Calculated results with some random noise added

compound & symmetry & case & functional & remark & result \\
\hline
monoclinic HfO2 & P2_1/c & Si_Hf-Cu_i associate & approximate HSE06 hybrid DFT & - & donor level (0/+) above Ev 4.7 eV \\
alpha-Al2O3 & R-3c & Si_Al-V_Al associate & approximate HSE06 hybrid DFT & Si_Al–v_Al(-4) may not be converged; Si_Al–v_Al can rearrange into a lower defect & transition level (4-/2-) above Ev 8.01 eV \\
HfZrO4 & Pc & O_i defect, alloy with ordered site occupancy & approximate HSE06 hybrid DFT & - & transition level (2-/0) above Ev 2.3 eV \\
baddeleyite (ZrO2) & - & N_O-Ta_Zr associate & approximate HSE06 hybrid DFT & - & transition level (3+/5+) above Ev 1.09 eV \\